Estimates, from a fitted model

Each compound, then its ML-estimated band-gap energy [eV]
Cu1.5Ag0.5ZnSnS4, 1.5
Cs3Sb0.89Bi1.11Cl9, 2.8
Cs2NiSe10, 1.2
Bi2Te2.52Se0.48, 0.23
Co2IBr (space group F-43m), 1.8
LiAl3O5, 7.8
tetragonal LaGeSO (space group P4/nmm, #129), 1.3
Ga2CuO4, 2.7
Ba2PbH2(SeO)2, 2.4
Si5P2H9SeNO6, 4.6
Rb2HgCl4, 3.8
MgCd3S4, 3.0
In4Ge2S3O7, 2.9
In2Te0.5Se2.5, 1.5
Ag16O14Si3, 2.0
Ga0.96In0.04Sb, 0.66
HgI4Pd2, 1.6
Br6ClKMg3, 5.9
BaMgO2, 5.0
NaAgTe, 1.2
TiV3O6, 0.13
Si0.15Ge0.85, 0.9
Cs6Dy21S34Br, 2.4
Na0.9K0.1Tl3Te5, 0.52
CaAl4S7, 4.1
Al1.7Ga0.3O3, 8.0
monoclinic Na0.1K0.9AsS2 (space group Cc, #9), 2.3
SnPt2S6, 1.3
Co0.15Ni0.85O, 3.7
RbSe2O6, 3.8
MgO0.2S0.8, 5.0
LaOBiSe0.3S1.7, 0.72